Read every value below as a machine-learned estimate of what the stated method would give, not as a calculation or measurement. Some random noise has been added.

The table lists the ML-r2SCAN relaxed work of separation (cost per unit area of detaching the film, with the impurity on the more favourable face) for YF3(111) (β-YF3 structure) coated with In(101), with S at an areal density of 11.8 nm^-2 at the boundary (remark: not checked against measurements) as 0.3 J/m².
Result for a defect pair in SiGe, ordered as zinc blende (the real alloy is random) with C on the Ge sublattice next to the Br_Si substitutional defect, ML-HSE06 level, pairing energy (isolated neutral defects minus neutral pair, positive if bound): about 1.31 eV.
We report the ML-HSE06 binding energy (drop in energy from two distant neutral defects to one neutral pair) for an extra C atom between lattice sites with an interstitial B atom as its nearest neighbour in rock-salt MgO as 6.2 eV.
According to ML-HSE06, the binding energy for vanadium at a site normally held by Si as a nearest neighbour of the Ag interstitial in SiGe (remark: all defects neutral) equals about 2.1 eV.
The ML-r2SCAN number for the segregation energy (best interface site versus semiconductor bulk, negative values favour pile-up) of an interstitial Ta atom in the interfacial region of Sr/Si(110) (remark: an idealized interface) is -1.0 eV.
The pairing energy (isolated neutral defects minus neutral pair, positive if bound) for the nearest-neighbour pair of Sb at a site normally held by Cd and Li at an interstitial site in CdTe, according to ML-HSE06, is 0.3 eV.
ML-r2SCAN predicts the solute segregation energy (energy with the dopant at its preferred interface site less that with it in the semiconductor) for P occupying one Si site at an interface site in the Mo3Si/SiGe(110) stack (remark: an idealized interface) to be -1.09 eV.
Note on F at an interstitial site added to the Mg2V complex in silicon: sequential binding energy (energy with which the preformed neutral cluster holds one further neutral interstitial) with ML-HSE06 is 2.7 eV.
ML-HSE06 puts the neutral-pair binding energy (positive when the pair is more stable than its separate neutral parts) for Se on the Si sublattice in the first coordination shell of the As-on-Si substitution in silicon at 0.7 eV.
[ML-r2SCAN+rVV10] The separation energy per unit area (after relaxation, impurity kept on the side that minimizes the energy) for Au(111) on Ti-ended aluminium diboride-type TiB2(0001) with F at a dose of 5.4e14 cm^-2 trapped beneath the film (remark: this method has passed no lab check, and failed one on pairs that react) is 1.76 J/m2.
